ML-r²SCANh gives Ba7SrCu16O16 (I-42m, No. 121) a density of 5.89 g/cm³.
ML-HSE06 predicts that the (0001) SrGa2S4 surface (P6322, No. 182) (from the bulk band edges) has an electron affinity of 1.35 eV.